Estimates, from a fitted model

Table. ML-estimated electrical resistivity ρ [μΩ cm].
Zr2Ti2C3 42.9
Pb₂Ho₄CoDy 107
Ir₆O 25.4
NiNdAsO 1410
Hf₀.₈₅V₀.₁₅C₀.₉₆₇ [Fm3̄m] 64
ErCu4Ge8 [I4/mmm] 53
Ru₈Al₉Nd₂₆ 191
Rh0.75Co0.25 8.6
YFe₂Si 191
Si₄Ni₉Sm 86
EuPd₁.₈₅Au₀.₁₅Si₂ 48.9
CoBPt 76
Co₅SiB₂ 67
ScC₂ 22.9
B₂Rh 27.6
AlTmMg 71
SnRh₂Y 27.4
SrFe2As0.2P1.8 101
ScB 30.3
Co₂YB₂N 51
MgMn6In2.4Sn3.6 154
SrAsNiO 169
Ni₂BaSb₂ 54
Ho₇As₃ 154
NbGeAs 313
Pd₂Sn₂Sr 38.6
PdAgMg 6.2
In₂RhNd 48.7
Ca3Co4Ni9Sn25 42.2
Al₃Mg [Pm3̄m] 5.3
BiV 137
Nd₀.₂La₁.₈C₂.₉₃₁ 233